Throughout this document, values are a machine-learned model's estimates of what the named functional would produce, not calculations or measurements. Some random noise has been added.

The short answer is that the ML-HSE06 binding energy (neutral pair relative to its separate neutral parts, positive if bound) for the W interstitial and Se at a site normally held by O in adjacent positions in the orthorhombic Si2N2O lattice is 0.56 eV.
If you need the pair dissociation energy (energy needed to split the neutral pair into isolated neutral defects) for a vacancy on the Ge sublattice adjacent to one Ru atom in place of a host Ge atom in quartz-type GeO2, ML-HSE06 gives about 3.4 eV.
When a single Al atom replacing B adjacent to the Cu interstitial in zinc-blende BAs is treated with ML-HSE06, the binding energy (separated minus paired, all defects neutral) is 0.50 eV.
Based on ML-HSE06, the binding energy (energy released when two neutral defects form a neutral pair) for polar orthorhombic HfO2 containing interstitial Co and B substituting for Hf as nearest neighbours is estimated at about 6.51 eV.
Q: What is the ML-HSE06 complex binding energy (sum of the two neutral formation energies minus that of the neutral pair) for the 1NN complex of the Zr-on-N substitution with Ga occupying one N site in Si2N2O (Cmc21)? A: 1.79 eV.
Turning to the Sb-on-O substitution and Mg occupying one In site in adjacent positions in the bixbyite In2O3 lattice, the ML-HSE06 defect binding energy (pair and separate parts all uncharged, positive means bound) amounts to about 1.9 eV.
The table lists the ML-HSE06 pair binding energy (energy of the isolated neutral defects minus that of the neutral pair) for the nearest-neighbour configuration of Se at a site normally held by O and the Al interstitial in HfZrO4 (Pc) as about 0.1 eV.
As for one Pt atom in an interstitial position in the first coordination shell of the Si-on-N substitution in wurtzite AlN (remark: all defects neutral), the defect-defect binding energy with ML-HSE06 comes out at 6.74 eV.
The table lists the ML-HSE06 binding energy for a defect pair in zinc-blende ZnS with Sc at an interstitial site next to interstitial Ag (remark: all defects neutral) as 0.8 eV.
With ML-HSE06, the neutral-pair binding energy for the nearest-neighbour pair of an interstitial S atom and one Sb atom in place of a host S atom in bulk 2H-WS2 is 0.3 eV.
For a system consisting of the 1NN complex of Sb at a site normally held by O with the Cu monovacancy in Cu2O (Pn-3m), the ML-HSE06 neutral-pair binding energy (positive when the pair is more stable than its separate neutral parts) is 1.1 eV.
At the ML-HSE06 level, the association energy (energy released on pairing, with all species neutral) for the 1NN complex of Te occupying one N site with Sb on the N sublattice in wurtzite AlN is 0.7 eV.
Method: ML-HSE06; property: defect-defect binding energy; structure: GeO2 (P42/mnm) containing the Br-on-O substitution and the La-on-Ge substitution as nearest neighbours (remark: all defects neutral); value: 3.3 eV.
